Task: estimate the ML-HSE06+SOC result for In0.25Al0.1875Ga0.5625As/In0.625Ga0.375P, strained to GaAs (110) (remark: this method failed a lab check).
Answer: valence band offset (first layer relative to the second layer) 0.42 eV

Task: estimate the ML-DFT (r2SCAN) result for Ti3TaN4 [I4/mmm].
Answer: heat of formation -1.73 eV per atom

Q: What does ML-hybrid DFT (HSE06) give for NZP-type sodium zirconium arsenate?
A: The estimated VBM–CBM gap is 6.20 eV.

Q: What does ML-r2SCAN+rVV10 give for C2H4CaBr8O2 [P-1, triclinic]?
A: The estimated VBM–CBM gap is 2.84 eV.

Q: What does ML-HSE06+SOC give for In0.3125Ga0.6875As/In0.1875Al0.8125As, strained to In0.75Al0.25As (001) (remark: this method failed a lab check)?
A: The conduction band offset (second layer relative to the first layer) is 0.80 eV.

Task: estimate the ML-DFT (r2SCAN) result for ZnRhTeO6 [P312].
Answer: average electron effective mass 5.7 m_e

Q: What does ML-r2SCAN with HSE06 band edges give for an O interstitial (O_{i}) in Si7IrO16 [P1, triclinic] (in the growth limit that most favours this defect) (remark: further charges may be stable)?
A: The defect formation energy E^f for a mid-gap Fermi level is 2.32 eV.

Task: estimate the ML model of a dielectric-dependent hybrid+SOC result for KTa0.25Nb0.75O3/LaAl0.25Sc0.75O3, strained to BiInO3 (001) (remark: this method failed a lab check).
Answer: valence band offset (first layer relative to the second layer) 0.27 eV

Task: estimate the ML-r2SCAN+rVV10 with HSE06 band edges result for Fe(110) on B2O3(01−11) (trigonal boria structure).
Answer: φ_Bn 3.29 eV

Task: estimate the ML model of the study of adsorption in HSE06+D4 (starting from r2SCAN's structures) result for a (20-1) slab of CuMgSi [C2/m, monoclinic].
Answer: HSE06+D4 adsorption energy of sulfur -1.69 eV

Task: estimate the ML-RPBE result for the (001) surface of Ti3TcMg2 [P4/mmm].
Answer: E_ads(H) from RPBE -0.50 eV

Q: What does ML-DFT (r2SCAN) give for V2ZnCuO7 [P1, triclinic]?
A: The average electron effective mass is 8.2 m_e.

Q: What does ML-r2SCAN+rVV10 give for amorphous Sb96Si4 oxide (remark: a learned potential made the glass)?
A: The volumetric mass density is 5.55 g/cm³.

Q: What does ML-DFT-PBEsol give for the (116) surface of LaAlSi [I-4m2]?
A: The work function is 3.73 eV.

Q: What does ML-hybrid DFT (HSE06) give for Ga on Si's site in SiC [P63mc] (remark: further charges may be stable)?
A: The donor level (+1/0) above E_v is 0.01 eV.

Task: estimate the ML-r2SCAN+rVV10 with HSE06 band edges result for ML WSe2/In (101) (remark: this method failed a lab check).
Answer: φ_Bn 0.52 eV